Crystal & Symmetry & Method & Electronic permittivity \\
\hline
MgHgMoO4 & Imma & ML-HSE & 4.97 \\
rhombohedral CaCrSn(AsO4)3 & R3c, no. 161 & ML-r2SCAN+U and HSE06 & 3.04 \\